Surrogate-model predictions

compound  theory  work of separation [J/m²]
rhombohedral AgInO₂(01-12)/cubic Na₂Se(110) interface  ML-r²SCAN+rVV10  0.91